Estimated by a model fitted to DFT

Q: What does ML-predicted HSE06 give for Zr on Hf's site next to interstitial H in HfO2 [Pca21]?
A: The binding energy (positive if they attract) (Zr_Hf(0) + H_i(-1) → Zr_Hf–H_i(-1)) is 0.11 eV.